EuYBr2Cl4 (C2) by ML-HSE06 → formation energy -2.24 eV per atom
LiBeCrO4 (Imma) by ML-r2SCAN+U → formation energy -2.24 eV per atom
RuAl(110) on Ta-ended TaN(10−12) (tungsten carbide structure) by ML-r2SCAN+rVV10 (remark: this method failed a lab check) → work of separation 4.29 J/m²
Y3Al/a-Al2O3 stack by ML-r²SCAN (remark: a learned potential made the glass; this method failed a lab check) → effective work function 3.40 eV
Pt3Pb/CdZnTe2(001) by ML-r2SCAN with HSE06 band edges (remark: this method failed a lab check) → electron barrier 0.69 eV
Au1 Te1 Zn1 (Cmme) by ML-r2SCAN+rVV10 → formation energy -0.17 eV per atom
Ca0.5Pb0.5HfO3/KNbO3 on BiInO3(001) by an ML model of a dielectric-dependent hybrid + SOC (remark: this method failed a lab check) → electron barrier from the first layer into the second -2.43 eV
Er(SeO3)F (P21/m) by ML-r²SCAN → hole mass 2.36 m_e